Machine-learning estimates, not calculations

Task: estimate the ML-estimated HSE06 result for He on interstitial sites in charge state +2 in MgO (Fm-3m) (rock-salt).
Answer: long-range migration barrier 1.2 eV

Q: What does ML-predicted r2SCAN give for Sb interstitial, q = +3 in garnet Y3Al5O12?
A: The long-range migration barrier is 1.46 eV.

Task: estimate the ML-estimated r2SCAN result for the Ta interstitial with charge +3 in SiC (F-43m) (3C).
Answer: rate-limiting migration barrier 2.18 eV

Task: estimate the surrogate r2SCAN result for Sc(i) [+3] in bixbyite Y2O3.
Answer: activation energy for migration 1.75 eV

Task: estimate the ML-estimated HSE06 result for mobile interstitial Si, q = +2 in Al2O3 (R-3c) (corundum).
Answer: long-range migration barrier 2.55 eV

Task: estimate the estimated HSE06 result for interstitially diffusing Mn with charge +2 in Si (Fd-3m) (diamond-cubic).
Answer: migration barrier 0.76 eV

Q: What does ML-r2SCAN give for the +3 state of N(O) diffusing via V(O) in ZrSiO4 (zircon-type)?
A: The hopping barrier for long-range diffusion is 1.95 eV.

Q: What does ML-r2SCAN give for Pd(i) in charge state 0 in BAs (F-43m) (zinc-blende)?
A: The migration barrier is 1.05 eV.

Q: What does surrogate r2SCAN give for Ga_int in the +3 charge state in YF3 (Pnma) (orthorhombic)?
A: The migration barrier is 1.63 eV.

Task: estimate the surrogate r2SCAN result for Cl_O with a neighbouring V_O [+3] in ZrO2 (tetragonal).
Answer: migration barrier 1.37 eV

Task: estimate the ML-predicted HSE06 result for Cu on the Ca site paired with a Ca vacancy, q = -3 in CaF2 (fluorite-type).
Answer: kinetic barrier to long-range diffusion 1.61 eV

Task: estimate the surrogate HSE06 result for Fe(i)^0 in crystalline InGaZnO4, with Ga and Zn ordered in rows.
Answer: activation energy for migration 0.54 eV

Q: What does ML-HSE06 give for diffusing Ru interstitials with charge +1 in InP (F-43m) (zinc-blende)?
A: The migration barrier is 0.99 eV.

Task: estimate the surrogate r2SCAN result for substitutional Ru on the N sublattice diffusing with a N vacancy in ZrN (rock-salt).
Answer: migration barrier 3.86 eV

Q: What does ML-predicted r2SCAN give for silver hopping via vacancies in NiSi2 (Fm-3m) (fluorite-type, on Si's site, paired with a vacancy of Si)?
A: The rate-limiting migration barrier is 1.9 eV.

Task: estimate the estimated r2SCAN result for the 0 state of interstitial Cu in α-quartz SiO2.
Answer: migration energy 0.13 eV

Task: estimate the ML-predicted r2SCAN result for the +4 state of interstitial Ge atoms in ZnS (F-43m) (zinc-blende).
Answer: migration enthalpy 1.87 eV

Task: estimate the ML-r2SCAN result for Cr_i carrying total charge +4 in Ga2O3 (β-phase).
Answer: diffusion barrier 1.22 eV

Task: estimate the ML-predicted r2SCAN result for Fe in interstitial configuration carrying total charge +1 in AlN (wurtzite).
Answer: energy barrier for diffusion (excluding formation) 1.22 eV

Task: estimate the ML-estimated r2SCAN result for vacancy-assisted In on Ag sites (with V_Ag) in fcc Ag.
Answer: rate-limiting migration barrier 0.68 eV

Task: estimate the estimated HSE06 result for vacancy-assisted Re on In sites (with V_In) in charge state -3 in In2O3 (bixbyite).
Answer: migration barrier 2.91 eV

Q: What does ML-estimated r2SCAN give for interstitial O diffusion in GaN (P63mc) (wurtzite, charge -2)?
A: The energy barrier for diffusion (excluding formation) is 1.43 eV.

Q: What does surrogate HSE06 give for interstitial Sb diffusion in WS2 (P63/mmc) (bulk 2H, charge +1)?
A: The migration barrier is 1.12 eV.

Task: estimate the ML-estimated r2SCAN result for Ni interstitial with charge +1 in diamond.
Answer: migration barrier 0.41 eV

Task: estimate the ML-estimated r2SCAN result for interstitial Ca atoms in the +2 charge state in LiTaO3 (rhombohedral).
Answer: long-range migration barrier 2.06 eV

Q: What does ML-estimated HSE06 give for Te(i) in the -2 charge state in bixbyite Sc2O3?
A: The migration barrier is 1.78 eV.

Task: estimate the estimated r2SCAN result for interstitial Br diffusion in WSe2 (P63/mmc) (bulk 2H, charge +1).
Answer: migration barrier 0.92 eV

Task: estimate the ML-estimated HSE06 result for the +2 state of the Ge interstitial in ZnSe (zinc-blende).
Answer: kinetic barrier to long-range diffusion 1.16 eV

Task: estimate the ML-r2SCAN result for the -1 state of La_Zn–V_Zn pair in zinc-blende ZnTe.
Answer: migration barrier 1.65 eV

Task: estimate the estimated r2SCAN result for the +2 state of Br_Ge–V_Ge pair in Ge (diamond-cubic).
Answer: migration enthalpy 1.56 eV

Task: estimate the ML-predicted r2SCAN result for Li_int, q = +1 in InGaAs2 (P-4m2) (ordered zinc-blende).
Answer: activation energy for migration 0.44 eV

Q: What does surrogate HSE06 give for interstitial Sb atoms, q = +3 in LaAlO3 (R-3c) (rhombohedral)?
A: The kinetic barrier to long-range diffusion is 1.77 eV.